Rough figures, taken from calculations and perturbed at random

approximate HSE06 predicts that scandium on the hafnium site in polar orthorhombic HfO2 has a position of the 0/-1 level above the VBM of 0.7 eV.